Calculated results with some random noise added

formula; symmetry; case; theory; remark; result
zinc-blende InP; F-43m; Mg substituting for In immediately neighbouring substitutional S on the P site; approximate HSE06; -; binding energy in the neutral charge state 2.34 eV
monoclinic HfO2; -; Sr occupying one Hf site directly beside the N_O substitutional defect; approximate HSE06; "the host may rearrange around N_O–Sr_Hf(+4); N_O–Sr_Hf(+4) may not be converged; the host may rearrange around Sr_Hf(0)"; binding energy associated with N_O(+4) + Sr_Hf(0) → N_O–Sr_Hf(+4) 1.49 eV
bulk 2H-WSe2; -; interstitial N atom carrying total charge 0, unpaired electrons: 1; approximate r2SCAN; -; hopping barrier for long-range diffusion (within the (0 0 1) plane) 2.19 eV
bixbyite In2O3; -; Hf on In's site next to interstitial H; approximate HSE06; -; equilibrium binding energy at the conduction band's bottom -0.33 eV
sinoite (Si2N2O); -; N vacancy; approximate HSE06; "v_N(+3) can rearrange into a lower defect; v_N can rearrange into a lower defect"; ε(+3/+1) − E_V 0.85 eV
wurtzite GaN; -; nearest-neighbor pair of a missing nitrogen atom and phosphorus on the nitrogen site; approximate HSE06; -; binding energy (positive if they attract) (P_N(0) + v_N(+1) → P_N–v_N(+1)) 0.53 eV
fcc Pt; -; N in interstitial configuration; approximate r2SCAN; -; migration enthalpy (in all three dimensions) 1.88 eV
monoclinic ZrO2; -; Ga on Zr's site next to La on Zr's site; approximate HSE06; -; pair binding energy (Ga_Zr(-1) + La_Zr(-1) → Ga_Zr–La_Zr(-2)) 0.03 eV